Estimates from a network trained on simulations for real and hypothetical materials.

ML-r2SCAN run on Ta3Sb on amorphous Al2O3 (remark: a learned potential made the glass) finished: unrelaxed work of separation = 0.72 J m⁻²
ML-r2SCAN run on CoRh on amorphous HfO2 (remark: a learned potential made the glass) finished: unrelaxed work of separation = 1.85 J m⁻²